At the ML-r2SCAN+rVV10 with HSE06 band edges level, cubic LaAlO$_3$(110) on B1 MgO(100) shows a hole barrier from the film into the substrate of -0.89 eV. At the ML-r2SCAN+rVV10 with HSE06 band edges level, monoclinic XeF$_4$(100) on cubic Si(110), fit 2 shows a hole barrier from the film into the substrate of -2.05 eV. According to ML-r2SCAN+rVV10 with HSE06 band edges, B1 MgO(100) on hexagonal SrIn$_2$P$_2$(10$\bar{1}$0) has a hole barrier from the film into the substrate of -3.98 eV. According to ML-r2SCAN+rVV10 with HSE06 band edges, cubic BAs(100) on cubic Ge(100) has a hole barrier from the film into the substrate of -0.31 eV.